Within ML-r²SCAN, monoclinic TcV₁₁Mg₆O₃₆ (space group Cm) is found to have a formation enthalpy of -2.58 eV per atom.

triclinic Bi₈Hg₇PdP₈ (space group P1) was studied in ML-r²SCAN+rVV10, where its formation enthalpy equals 0.06 eV per atom.

hexagonal GaPd₃ (space group P6₃mc) was studied in ML-r²SCAN, where its formation enthalpy equals -0.48 eV per atom.

Within ML-r²SCAN, rhombohedral WCo₂Ga₃Zn₃La₃ (space group R3̄m) is found to have a formation enthalpy of -0.28 eV per atom.

Within ML-r²SCAN, RbEu(NH2)3 (space group C2/c) is found to have a formation enthalpy of -0.57 eV per atom.

Within ML-r²SCAN, WMo6Re2C9 (space group P-62m) is found to have a formation enthalpy of -0.12 eV per atom.

Within ML-r²SCAN, Mg3PdCu (space group Pmmn) is found to have a formation enthalpy of -0.32 eV per atom.

monoclinic VAlFeO₅ (space group C2/c) was studied in ML-r²SCAN+U, where its formation enthalpy equals -2.45 eV per atom.

Within ML-r²SCAN+U, rhombohedral Ni₂Sr₃O₆ (space group R3̄c) is found to have a formation enthalpy of -2.24 eV per atom.

Within ML-r²SCAN, Au3Zn2CuAl3 (space group P-62m) is found to have a formation enthalpy of -0.26 eV per atom.

monoclinic BiLa₆As₅ (space group C2/m) was studied in ML-r²SCAN+rVV10, where its formation enthalpy equals -1.75 eV per atom.

Within ML-r²SCAN, Ca5Sn2IF (space group I4/mcm) is found to have a formation enthalpy of -1.46 eV per atom.

orthorhombic CuGeSi₃As₃ (space group Pmn2₁) was studied in ML-r²SCAN, where its formation enthalpy equals -0.07 eV per atom.

trigonal Nb₁₈Ni₇O₃₆ (space group P3̄m1) was studied in ML-r²SCAN, where its formation enthalpy equals -2.34 eV per atom.

Within ML-r²SCAN, hexagonal Fe₄Cr₆Ca₅Ge₁₀ (space group P6₃mc) is found to have a formation enthalpy of -0.32 eV per atom.

Within ML-r²SCAN+rVV10, triclinic C₄H₇N₈NaO₃ (space group P1̄) is found to have a formation enthalpy of -0.30 eV per atom.

ScNiCu (space group Cmcm) was studied in ML-r²SCAN, where its formation enthalpy equals -0.35 eV per atom.

Within ML-r²SCAN, orthorhombic RhBiCu₂Y₄ (space group Amm2) is found to have a formation enthalpy of -0.57 eV per atom.

Within ML-r²SCAN+rVV10, monoclinic Zn₃Ra₃Te₁₀S₂ (space group Pm) is found to have a formation enthalpy of -0.91 eV per atom.

Zn2Ga2O5 (space group P-1) was studied in ML-PBE0, where its formation enthalpy equals -1.77 eV per atom.

tetragonal Cu₆BaP₂ (space group P4/mmm) was studied in ML-r²SCAN, where its formation enthalpy equals -0.34 eV per atom.

Within ML-r²SCAN, monoclinic Sn₂Co₆Sr₃GeP₃ (space group P2/m) is found to have a formation enthalpy of -0.53 eV per atom.

Within ML-r²SCAN, triclinic W₂Ti₃MgO₁₂ (space group P1) is found to have a formation enthalpy of -2.80 eV per atom.

orthorhombic In₂CoTe₄ (space group Pmn2₁) was studied in ML-r²SCAN, where its formation enthalpy equals -0.33 eV per atom.